Crystal  Symmetry  Theory  Birefringence
KTmGeO4  Pnma  ML-HSE06  0.031